Estimates for ideal, clean interfaces

ML-estimated r²SCAN+rVV10 gives a film of BaNb7O9(001) on Ti5Si4(001) a work of separation of 1.92 J/m².
ML-estimated r²SCAN+rVV10 predicts that a film of rhombohedral Ga2O3(0001) on Ba5Ta4O15(0001) has a work of separation of 1.32 J/m².